According to ML-r2SCAN+U shifted to the HSE06 gap, FeS2O5 in Pbcn has a direct optical absorption onset E_onset at 10 μm⁻¹ of 4.93 eV.
According to ML-r2SCAN shifted to the HSE06 gap, Ho6Zn2CuTc3O18 in R3m has a direct optical absorption onset E_onset at 10 μm⁻¹ of 2.98 eV.